Estimated by a model fitted to DFT

Task: estimate the surrogate r²SCAN+rVV10 result for I4/mmm NbGa3(001) on F-43m CdSe(100) (remark: this method failed a lab check: work of separation).
Answer: interface separation energy 1.63 J m⁻²

Task: estimate the surrogate r²SCAN+rVV10 result for W(110) (Im-3m) on a Sr2Si(100) (Pnma) substrate (remark: this method failed a lab check: work of separation).
Answer: interface separation energy 1.21 J m⁻²

Q: What does surrogate r²SCAN+rVV10 give for Fe3Al2Si4(010) (Cmcm) on a VTc(110) (Pm-3m) substrate?
A: The interface separation energy is 3.79 J m⁻².

Task: estimate the surrogate r²SCAN+rVV10 result for Ta(100) (Im-3m) on a SrHg(100) (Pm-3m) substrate.
Answer: interface separation energy 2.27 J m⁻²

Q: What does surrogate r²SCAN+rVV10 give for HfB2(10-11) (P6/mmm) on a LaPt2(110) (Fd-3m) substrate?
A: The interface separation energy is 3.28 J m⁻².

Q: What does surrogate r²SCAN+rVV10 give for the interface between Bi(0001) and OsO2(101) (remark: this method has passed no lab check, and failed one on pairs that react)?
A: The work of interfacial separation per unit area is 0.92 J m⁻².

Q: What does surrogate r²SCAN+rVV10 give for Ti5Te4(100) (I4/m) on an Al(111) (Fm-3m) substrate?
A: The interface separation energy is 0.58 J m⁻².

Q: What does surrogate r²SCAN+rVV10 give for V3S(110) (I-42m) on a W(100) (Im-3m) substrate?
A: The interface separation energy is 5.95 J m⁻².

Q: What does surrogate r²SCAN+rVV10 give for YB4(100) (P4/mbm) on a PtAl(111) (P213) substrate?
A: The interface separation energy is 3.31 J m⁻².

Task: estimate the surrogate r²SCAN+rVV10 result for Au2O3(010) (Fdd2) on a Ge(111) (Fd-3m) substrate.
Answer: interface separation energy 2.68 J m⁻²

Task: estimate the surrogate r²SCAN+rVV10 result for YB2(10-11) (P6/mmm) on a RuB2(001) (Pmmn) substrate.
Answer: interface separation energy 3.04 J m⁻²

Q: What does surrogate r²SCAN+rVV10 give for RhTe(10-10) (P63/mmc) on a Sr3GeO(100) (Pnma) substrate (remark: this method failed a lab check: work of separation)?
A: The interface separation energy is 1.3 J m⁻².

Task: estimate the surrogate r²SCAN+rVV10 result for PrH2(110) (Fm-3m) on a Nb3B2(110) (P4/mbm) substrate.
Answer: interface separation energy 2.45 J m⁻²

Q: What does surrogate r²SCAN+rVV10 give for Ir(111) on W5Si3(101) (W5Si3 structure) (remark: this method has passed no lab check, and failed one on pairs that react)?
A: The work of interfacial separation per unit area is 5.19 J m⁻².

Task: estimate the surrogate r²SCAN+rVV10 result for Ta2N(10-10) (P-31m) on a LiPd(10-11) (P-6m2) substrate.
Answer: interface separation energy 2.93 J m⁻²

Q: What does surrogate r²SCAN+rVV10 give for Pd4Se(001) (P-421c) on an Ar(111) (Fm-3m) substrate (remark: this method failed a lab check: work of separation)?
A: The interface separation energy is 0.22 J m⁻².

Task: estimate the surrogate r²SCAN+rVV10 result for NiSi2(111) (Fm-3m) on a Pt2Si(100) (I4/mmm) substrate.
Answer: interface separation energy 2.72 J m⁻²

Task: estimate the surrogate r²SCAN+rVV10 result for B13C2(0001) (R-3m) on a SrCl2(111) (Fm-3m) substrate (remark: this method failed a lab check: work of separation).
Answer: interface separation energy 0.61 J m⁻²

Q: What does surrogate r²SCAN+rVV10 give for Ti4O5(101) (I4/m) on a B6As(10-11) (R-3m) substrate (remark: this method failed a lab check: work of separation)?
A: The interface separation energy is 3.46 J m⁻².

Task: estimate the surrogate r²SCAN+rVV10 result for Mg(0001) (P63/mmc) on a ZnO(11-20) (P63mc) substrate (remark: this method failed a lab check: work of separation).
Answer: interface separation energy 1.46 J m⁻²

Q: What does surrogate r²SCAN+rVV10 give for Mg(10-10) (P63/mmc) on a Ti2C(100) (Fd-3m) substrate?
A: The interface separation energy is 1.81 J m⁻².

Q: What does surrogate r²SCAN+rVV10 give for Y4C5(100) (Pbam) on a Mo3Ge(111) (Pm-3n) substrate?
A: The interface separation energy is 2.51 J m⁻².

Q: What does surrogate r²SCAN+rVV10 give for P4/mmm FePt(100) on Fm-3m Cu(111)?
A: The interface separation energy is 3.44 J m⁻².

Q: What does surrogate r²SCAN+rVV10 give for ZrSiSe(001) (P4/nmm) on a Pt3Ge(112) (I4/mcm) substrate?
A: The interface separation energy is 1.12 J m⁻².